Surrogate-model predictions

Compound & Space group & Case & Functional & Remark & Result \\
\hline
hafnon (HfSiO4) & - & B_Hf-Zn_Hf pair & ML-predicted HSE06 & - & pair binding energy (B_Hf(0) + Zn_Hf(0) → B_Hf–Zn_Hf(0)) 1.15 eV \\
wurtzite ZnO & - & nearest-neighbor pair of Mg replacing a Zn atom and Ge in place of one Zn atom & ML-estimated HSE06 & - & binding energy with the Fermi level at mid-gap 0 eV \\
monoclinic HfO2 & P21/c & complex of Nb in place of one Hf atom and P at a Hf site & ML-estimated HSE06 & - & neutral-state association energy 0.43 eV \\
alpha-Al2O3 & R-3c & V_Al-V_Al pair & estimated HSE06 & shallow levels aren't counted & position of the -2/-3 level above the VBM 2.14 eV \\
romarchite (SnO) & - & interstitial Cu directly beside F occupying one O site & estimated HSE06 & - & binding energy for all-neutral constituents -0.19 eV \\
zinc-blende GaAs & - & P substituting for Ga next to one Cu atom in an interstitial position & surrogate HSE06 & - & neutral-state association energy 0.74 eV \\
wurtzite AlN & - & Ge_Al-Te_N pair & ML-predicted HSE06 & shallow levels aren't counted & thermodynamic charge transition level (+2/0) from the valence band 3.77 eV \\
α-quartz SiO2 & - & nearest-neighbor pair of a vacancy on the Si site and I at an O site & ML-HSE06 & - & binding energy for I_O(+1) + v_Si(-1) → I_O–v_Si(0) 7.68 eV \\
4H-SiC & P63mc & copper atom occupying a silicon site paired with substitutional fluorine on the carbon sublattice & ML-HSE06 & - & binding energy (attraction positive) for Cu_Si(-3) + F_C(+1) → Cu_Si–F_C(-2) 3.25 eV \\
diamond & - & interstitial Fe atom directly beside a single Pd atom replacing C & estimated HSE06 & shallow levels aren't counted & +1/0 ionization level above the VBM 1.79 eV \\
Si-I & - & Br on the Si site next to an extra, interstitial Be atom & estimated HSE06 & shallow levels aren't counted & depth of the +1/0 level below the CBM 0.3 eV \\
HfZrO4 & Pc & K interstitial beside a Cd_Zr substitution, an ordered alloy & surrogate HSE06 & - & binding energy (attraction positive) for Cd_Zr(-2) + K_i(+1) → Cd_Zr–K_i(-1) 0.82 eV \\
β-Si3N4 & - & Zr substituting for Si next to Te occupying one N site & ML-estimated HSE06 & shallow levels aren't counted & transition level below conduction band (+1/0) 2.32 eV \\
quartz-type GeO2 & - & La on Ge's site next to a vacancy of Ge & ML-HSE06 & - & charge-neutral pair binding energy 3.35 eV \\
alpha-GaN & - & 1NN complex of one O atom in an interstitial position with the N vacancy & surrogate HSE06 & - & energy lowering upon pairing, v_N(+1) + O_i(0) → v_N–O_i(+1) 1.78 eV \\
zinc-blende ZnSe & - & F_Se–V_Se pair with charge +1 & estimated r2SCAN & - & migration barrier 2.23 eV \\
cuprite Cu2O & - & interstitial Br carrying total charge +1 & ML-predicted r2SCAN & - & hopping barrier for long-range diffusion 0.35 eV \\
monoclinic ZrO2 & - & complex of Ni substituting for Zr and In at a site normally held by Zr at nearest-neighbour separation & ML-estimated HSE06 & shallow levels aren't counted & ε(0/-1) referenced to the valence band edge 0.99 eV \\
CdTe & F-43m & migration of interstitial helium, zinc-blende, charge +2 & ML-estimated HSE06 & - & migration barrier 0.71 eV \\
monoclinic Ga2O3 & - & Sr on Ga's site next to interstitial C & ML-estimated HSE06 & shallow levels aren't counted & transition level above valence band (+1/0) 2.84 eV \\
zircon, ZrSiO4 & - & Ta interstitial, q = +5 & ML-r2SCAN & - & migration enthalpy 1.57 eV \\
germanium & - & Ru on interstitial sites carrying total charge +3 & ML-estimated r2SCAN & - & migration barrier 0.98 eV \\
bulk 2H-MoS2 & - & Sb_i in the +3 charge state & ML-predicted r2SCAN & - & migration energy 1.41 eV \\
tungstenite (WS2) & P63/mmc & F at an interstitial site directly beside the Na_i defect & ML-HSE06 & - & binding energy (positive if they attract) (Fermi level at mid-gap) 0.62 eV \\
CaF2 & Fm-3m & interstitial As diffusion, fluorite-type, charge +3 & estimated HSE06 & - & migration barrier 1.92 eV \\
TiN & Fm-3m & Al(N) diffusing via V(N), rock-salt & ML-r2SCAN & - & migration barrier 3.81 eV \\
orthorhombic Si2N2O & - & F_i with charge +1 & ML-estimated r2SCAN & - & long-range migration barrier 1.27 eV \\
TaC & Fm-3m & Sr migration by the vacancy mechanism, rock-salt, on C's site, paired with a vacancy of C & surrogate r2SCAN & - & kinetic barrier to long-range diffusion 3.81 eV \\
BeO & P63mc & interstitially diffusing C in charge state 0, wurtzite & ML-predicted r2SCAN & - & rate-limiting migration barrier 1.7 eV \\
zinc-blende BAs & - & F atom occupying an As site next to an extra, interstitial Mn atom & ML-estimated HSE06 & - & binding energy when E_F lies at the valence band's top -0.02 eV \\
h-BN & - & O occupying one N site paired with substitutional Y on the B site at nearest-neighbour distance & ML-HSE06 & - & binding energy for O_N(0) + Y_B(0) → O_N–Y_B(0) 3.02 eV \\
LiTaO3 & R3c & H atom at an interstitial site [-1], rhombohedral & ML-predicted HSE06 & - & activation energy for migration 0.81 eV \\